Surrogate-model predictions

We ran ML-estimated HSE06 on tungsten substituting for zirconium beside substitutional barium on the zirconium sublattice in monoclinic ZrO2 and found that its pair binding energy at total charge +2 is 0.26 eV.
When substitutional B on the Ga sublattice paired with substitutional Na on the Ga sublattice in zinc-blende GaAs is calculated with ML-predicted HSE06, the binding energy of the -1 complex is 0.36 eV.
We ran ML-predicted HSE06 on Mo replacing a Ti atom paired with W replacing a Ti atom in anatase TiO2 and found that its defect-pair binding energy for Mo_Ti(+2) + W_Ti(+2) → Mo_Ti–W_Ti(+4) is -0.26 eV.
When the Cu interstitial paired with a single F atom replacing O at nearest-neighbour distance in α-quartz SiO2 is calculated with ML-estimated HSE06, the binding energy (positive if they attract) (F_O(-1) + Cu_i(-1) → F_O–Cu_i(-2)) is 0.07 eV.